ML-r2SCAN with HSE06 band edges gives TaC in contact with InGaAs2(001) (remark: this method failed a lab check) an electron barrier height of -0.16 eV.

ML-r2SCAN meta-GGA gives a (0001) slab of RbK2TbV2O8 [P-3m1] an E_surf of 0.41 J m⁻².

ML-r2SCAN meta-GGA predicts that MgZn7Te8 [F-43m] has an electronic dielectric constant of 7.40.

ML-r2SCAN meta-GGA gives BaInAu4 [Cmmm] an estimated electronic band gap of 0.00 eV.